Machine-learning estimates, not calculations

1. SiC, P interstitial [+1], 3C: ML-estimated HSE06 activation energy for migration 1.9 eV
2. monoclinic HfO2, nearest-neighbor pair of niobium on the hafnium site and bromine replacing an oxygen atom: estimated HSE06 binding energy associated with Br_O(-1) + Nb_Hf(-1) → Br_O–Nb_Hf(-2) 0.63 eV
3. anatase TiO2, Mn_i, q = 0: estimated r2SCAN migration enthalpy 0.73 eV
4. α-quartz SiO2, interstitial Cu atom next to an extra O atom between lattice sites: surrogate HSE06 binding energy (positive if they attract) (Cu_i(+2) + O_i(0) → Cu_i–O_i(+2)) 0.51 eV
5. monoclinic ZrO2, one K atom in place of a host Zr atom immediately neighbouring one Ti atom in place of a host Zr atom: ML-HSE06 binding energy of the complex formed via K_Zr(-1) + Ti_Zr(0) → K_Zr–Ti_Zr(-1) 1.01 eV
6. Hf0.5Zr0.5O2 in hafnia's polar orthorhombic form, with Hf and Zr in alternate (001) planes, complex of Ga on the Zr site and interstitial O: ML-estimated HSE06 (remark: shallow levels aren't counted) position of the +1/-1 level above the VBM 1.29 eV
7. WSe2, 0 state of Si interstitial, bulk 2H: ML-estimated r2SCAN long-range migration barrier 0.95 eV
8. InGaZnO4 in P2/m, Fe_In-S_O complex, an ordered alloy: estimated HSE06 binding energy of the 0 complex 0.28 eV
9. wurtzite AlN in P63mc, B on Al's site next to interstitial Na: ML-predicted HSE06 binding energy (positive if they attract) (Fermi level at the valence band's top) 0.04 eV
10. monoclinic Ga2O3, Cl_O-Sr_Ga pair: ML-HSE06 binding energy of the +2 complex 0.11 eV
11. ZB InP, Cl on P's site next to Se on P's site: ML-estimated HSE06 binding energy of the +1 complex 0.16 eV
12. zinc-blende SiGe, first-neighbour pair formed by the S_Si substitutional defect and the P_Si substitutional defect, an ordered alloy: ML-HSE06 binding energy of the +2 complex -0.15 eV
13. rhombohedral LaAlO3, Ti on the Al site next to a K_i interstitial: ML-estimated HSE06 binding energy in the neutral charge state 0.17 eV
14. orthorhombic Si2N2O, O on the N sublattice and a single S atom replacing O on neighbouring sites: surrogate HSE06 neutral complex dissociation energy 0.36 eV
15. wurtzite GaN, Hf on Ga's site next to Mg on Ga's site: ML-HSE06 binding energy with pair and constituents neutral 3.61 eV
16. zinc-blende BN, Si_B-Cu_i complex: ML-predicted HSE06 binding energy at E_F = mid-gap -0.55 eV
17. C-type Sc2O3, C on O's site next to interstitial N: ML-HSE06 (remark: shallow levels aren't counted) transition level above valence band (+5/+3) 1.8 eV
18. wurtzite ZnO, Zn on O's site next to interstitial F: estimated HSE06 (remark: shallow levels aren't counted) transition level above valence band (0/-1) 2.46 eV
19. C in Fd-3m, Ca substituting C and migrating via a C vacancy, q = -2, diamond-cubic: estimated HSE06 migration barrier 9.23 eV
20. bixbyite In2O3, nearest-neighbor pair of a Ni_i interstitial and Ga substituting for In: ML-predicted HSE06 (remark: shallow levels aren't counted) +1/0 thermodynamic level below the CBM 0.14 eV
21. GeO2 in P3121, Mo migration by the interstitial mechanism, α-quartz, charge +3: ML-estimated r2SCAN energy barrier for diffusion (excluding formation) 1.2 eV
22. AlAs in F-43m, Cl_As–V_As pair, q = -1, zinc-blende: ML-predicted r2SCAN energy barrier for diffusion (excluding formation) 2.73 eV
23. silicon, Co_i defect next to Pt on the Si sublattice: surrogate HSE06 binding energy (positive if they attract) (Pt_Si(0) + Co_i(+1) → Pt_Si–Co_i(+1)) 0.63 eV
24. hexagonal La2O3, Cl on O's site next to F on O's site: surrogate HSE06 binding energy (positive if they attract) (between neutral defects) 0.35 eV
25. tetragonal SrTiO3, complex of potassium in place of one titanium atom and a vacant oxygen site: ML-predicted HSE06 (remark: shallow levels aren't counted) (+3/+2) level measured from the valence band maximum 0.71 eV
26. hafnon (HfSiO4), Cl_O-Cl_i complex: ML-HSE06 (remark: shallow levels aren't counted) transition level above valence band (0/-2) 6.29 eV
27. litharge-type SnO, Zr replacing a Sn atom next to the O vacancy: ML-HSE06 (remark: shallow levels aren't counted) transition level above valence band (+2/0) 0.31 eV
28. Si3N4 in P63/m, migration of interstitial tin, β-phase, charge +1: estimated r2SCAN migration barrier 0.13 eV
29. 2H-MoS2 in P63/mmc, B on Mo's site next to interstitial K: ML-HSE06 (remark: shallow levels aren't counted) 0/-1 thermodynamic level (from VBM) 0.29 eV
30. ZrSiO4 in I41/amd, Sn migration by the interstitial mechanism, zircon-type, charge +4: ML-estimated r2SCAN migration barrier 1.22 eV
31. CaF2 in Fm-3m, C_F-Si_Ca pair: ML-HSE06 pair binding energy (C_F(-2) + Si_Ca(+2) → C_F–Si_Ca(0)) 5.19 eV